ML estimates for materials that may not exist:

We ran ML-r²SCAN on a (101) slab of Ba₂CoSb (space group I4/mmm, tetragonal) and found that its electron work function is 2.1 eV. We ran ML-r2SCAN with HSE06 band edges on Hf on B's site in HfB2O5 (space group C2/c) (in the growth that favours it most) (remark: further charges may be stable) and found that its defect formation energy at mid-gap is 1.4 eV. When a (11-23) slab of Y₄W₃Ge (space group R3, rhombohedral) is calculated with an ML model of the study of adsorption in HSE06+D4 (starting from r2SCAN's structures), the ΔE_N* (HSE06+D4) is -2.9 eV. When a (0001) slab of PbPt₂S₆ (space group P-31m, trigonal) is calculated with ML-r²SCAN, the surface energy is 0.1 J m-2. When Mg₁₁As₄Se₅ (space group I-4m2, tetragonal) (T/K = 300) is calculated with ML-r2SCAN+rVV10, the lattice thermal conductivity without isotope scattering is 4 W m-1 K-1. When Gd₆Al₂SiS₁₄ (space group P3, trigonal) is calculated with ML-r²SCAN, the me* is 4 m_0. When C₇H₉N₃O₂ (space group P-1, triclinic) is calculated with ML-r2SCAN+rVV10, the effective hole mass is 7 m_0. We ran ML-r2SCAN+rVV10 on bilayer GaTe (remark: this method failed a lab check) and found that its reversible work of separation per unit interface area is 0.23 J m-2.